## TiN(001) on LaInO3(100) (orthorhombic perovskite structure)
ML-r2SCAN+rVV10 results
spacing: 1.92 Å

## LiGaO₂ (010)/Al (111) interface
ML-r2SCAN+rVV10 results
spacing: 1.85 Å

## VB (101)/Ti (0001) interface
ML-r2SCAN+rVV10 results
spacing: 1.58 Å

## Ga(010) on Sn-ended Zr2SnC(0001) (211 MAX structure)
ML-r2SCAN+rVV10 results
spacing: 2.49 Å

## Co(0001) on NaTaO3(001) (orthorhombic perovskite structure)
ML-r2SCAN+rVV10 results
spacing: 1.48 Å

## quartz-type GeO₂ (0001)/CuZn (110) interface
ML-r2SCAN+rVV10 results
spacing: 3.03 Å

## Cr(110) on MoSi2(001) (molybdenum disilicide structure)
ML-r2SCAN+rVV10 results
spacing: 1.96 Å

## BeO (11−20)/Cr (110) interface
ML-r2SCAN+rVV10 results
spacing: 2.07 Å

## C-terminated WC (0001)/Ca (001) interface
ML-r2SCAN+rVV10 results
spacing: 1.63 Å

## NiGe (210)/Ru (0001) interface
ML-r2SCAN+rVV10 results
spacing: 1.87 Å

## C-terminated WC (0001)/Nb (110) interface
ML-r2SCAN+rVV10 results
spacing: 1.38 Å

## Ta₃N₅ (011)/Zn (0001) interface
ML-r2SCAN+rVV10 results
spacing: 1.77 Å

## Si₂N₂O (110)/Bi (0001) interface
ML-r2SCAN+rVV10 results
spacing: 2.17 Å

## PbWO₄ (101)/Mo (110) interface
ML-r2SCAN+rVV10 results
spacing: 1.96 Å

## KBr (001)/Ba (110) interface
ML-r2SCAN+rVV10 results
spacing: 3.49 Å

## Sc₂Si₂O₇ (110)/Ir (001) interface
ML-r2SCAN+rVV10 results
spacing: 1.98 Å

## Ni(111) on Hf-ended HfB2(0001) (aluminium diboride structure)
ML-r2SCAN+rVV10 results
spacing: 2.25 Å

## B-terminated MoB₂ (0001)/Ti (0001) interface
ML-r2SCAN+rVV10 results
spacing: 1.58 Å

## Ba(110) on B-ended TiB2(0001) (aluminium diboride structure)
ML-r2SCAN+rVV10 results
spacing: 2.31 Å

## ScB₂ (10−11)/Pt (111) interface
ML-r2SCAN+rVV10 results
spacing: 1.85 Å

## W-terminated WC (0001)/Pt₃Sn (111) interface
ML-r2SCAN+rVV10 results
spacing: 2.25 Å

## ZrN (110)/Tl (0001) interface
ML-r2SCAN+rVV10 results
spacing: 2.56 Å

## Cu(111) on YTaO4(−111) (M′-fergusonite structure)
ML-r2SCAN+rVV10 results
spacing: 1.91 Å

## La₂O₃ (0001)/Re (0001) interface
ML-r2SCAN+rVV10 results
spacing: 1.81 Å